Learned estimates of DFT results for possibly hypothetical materials (not first-principles results).

When P6/mmm MgB2(10-10) on I-42d CdSnP2(110) is calculated with ML-r²SCAN+rVV10 with HSE06 band edges (remark: this method failed a lab check), the Schottky barrier to the conduction band is 0.2 eV.
We ran ML-r²SCAN+rVV10 with HSE06 band edges on a film of Pb(110) on SnF$_{3}$(110) (remark: this method failed a lab check) and found that its Schottky barrier to the conduction band is 0.8 eV.